Machine-learning estimates for possibly hypothetical materials

Task: estimate the ML-r²SCAN+rVV10 result for amorphous Si41Co59 at 2.102 g/cm³ (remark: a learned potential made the glass).
Answer: Young's modulus 188 GPa

Q: What does ML-r²SCAN+U+rVV10 give for MnAl2I6Br2 (C2/m)?
A: The mean electron mass is 2.64 m_e.

Q: What does ML-DFT-r2SCAN give for Fe3Al2Sn(10-13) (P-3m1)?
A: The work function is 4.39 eV.

Q: What does ML-r²SCAN+rVV10 give for KBaCl3 (R3c)?
A: The mean electron mass is 0.50 m_e.